Estimates, from a fitted model

# ML-estimated highest zone-center phonon frequency [cm⁻¹]; ML-estimated volume per atom V₀ [Å³]
CuS2Cl (space group P21/c): 435 22
N3Rh4Si2: 766 11.4
Sn2Bi2O7: 728 13.4
PdC2N3: 2524 14.1
TiGeO4: 859 10.1
SrHBrO: 2593 19.3
CaH2F4: 1784 10.7
AlCaGeH: 1210 18.1
Mg2As1.81P0.19O7: 1079 11.7
Bi3Zn4RbS9: 350 24
CeNb0.05V0.95O4: 863 14.7
CaRu0.6Pt0.4O3: 678 11.3
Sn3AlO9: 816 11.0
Cd3Si2Se6: 481 25
Pd3Ta2O8: 806 12.1
Ca0.6Mg0.987Fe0.01Mn0.002C2.401O6: 1646 10.7